Machine-learning estimates, not calculations

estimated HSE06 predicts that one S atom in place of a host As atom next to the Sr_Ga substitutional defect in zinc-blende GaAs has a binding energy with pair and constituents neutral of 2.13 eV.

ML-predicted HSE06 predicts that a complex of substitutional potassium on the silicon sublattice and a F_i interstitial in low quartz (SiO2) (remark: shallow levels aren't counted) has a -3/-4 level relative to the VBM of 4.65 eV.